Al2MgPd4Ga3 (space group P-4m2) / ML-r2SCAN / interband part of Im ε(ω) at a photon energy of 0.5 eV: 67